# Estimates from a network trained on simulations for possibly hypothetical materials

Al4Ga3Cu in No. 44; ML-DFT-r2SCAN; interband ε2 (1 eV): 92